Machine-learning estimates, not calculations

PdP2O6(010) [Pmna]/LaAsTe(101) [Pnma] / ML-predicted r2SCAN+rVV10 / work of interfacial separation: 1 J m-2
P-6m2 ZrTe(10-11) on Fm-3m Li2Se(110) / ML-predicted r2SCAN+rVV10 (remark: this method failed a lab check: work of separation) / work of interfacial separation: 0.8 J m-2
ZrSi2(010) [Cmcm]/LiBr(110) [Fm-3m] / ML-predicted r2SCAN+rVV10 (remark: this method failed a lab check: work of separation) / work of interfacial separation: 0.7 J m-2
VN(100) [Fm-3m]/Y5Si3(0001) [P63/mcm] / ML-predicted r2SCAN+rVV10 / work of interfacial separation: 1.6 J m-2
YNi2(100) [Fd-3m]/Au(111) [Fm-3m] / ML-predicted r2SCAN+rVV10 / work of interfacial separation: 3.1 J m-2
CoGa(110) [Pm-3m]/RbLaS2(10-14) [R-3m] / ML-predicted r2SCAN+rVV10 (remark: this method failed a lab check: work of separation) / work of interfacial separation: 0.8 J m-2
Sr4P2O(110) [I4/mmm]/KBrO3(11-20) [R3m] / ML-predicted r2SCAN+rVV10 / work of interfacial separation: 0.6 J m-2
Ti2O(10-10) [P-3m1]/ScPO4(110) [I41/amd] / ML-predicted r2SCAN+rVV10 (remark: this method failed a lab check: work of separation) / work of interfacial separation: 2 J m-2